Every entry in this file is a machine-learned estimate of what the listed functional would return, not a calculated or measured result. Some random noise has been added.

System: a nearest-neighbor Ni_Ti–N_i pair in tetragonal TiSrO3; functional: ML-estimated DFT-HSE06; binding energy (positive if they attract) (between neutral defects): 0.9 eV.
The ML-estimated DFT-r2SCAN number for the interface segregation energy (lowest-energy interface site minus semiconductor bulk site) of B occupying one Ge site where TiSi₂ meets Ge(111) (remark: an idealized interface) is about -1.04 eV.
With exchange and correlation described by ML-estimated DFT-r2SCAN, the dopant segregation energy (positive if the dopant prefers the semiconductor interior to every interface site) for a single Ta interstitial at the plane of contact between NiSi₂ and Si(110) (remark: an idealized interface) is -2.8 eV.
Our ML-estimated r2SCAN+rVV10 estimate of the relaxed separation work (lower of the values for leaving the impurity on the film or on the substrate) for GaN(101̄0) covered first with 7.8e14 atoms/cm² of N and then with Sn(100) (remark: this method failed its lab check) is 1.71 J/m^2.
For the bismuth-bismuth pair (Bi_Ge–Bi_Ge) in Ge, the binding energy (positive if they attract) (between neutral defects) expected from ML-estimated DFT-HSE06 is 0.17 eV.
